Hi all, just a reminder that the ML-estimated zero-frequency dielectric constant of Ca1.7Si2Sr0.3CoO7 is 11.1. Hi all, just a reminder that the ML-estimated shear modulus μ of La1 Sr3 (P6_3/mmc, hexagonal) is 6.8 GPa.